Predictions of a model fitted to DFT (not calculations).

Sm2MnPtO6 in P21/c
functional: ML-r2SCAN+U
θD (from mean phonon frequency): 614 K

LuBe2Ga in Pbam
functional: ML-DFT (r2SCAN)
elastic modulus (E): 198 GPa